Rough figures, taken from calculations and perturbed at random

rhombohedral LaAlO3, single Sr atom replacing La in the first coordination shell of Sr substituting for La by approximate HSE06 => 0/-2 level, VBM-referenced 0.92 eV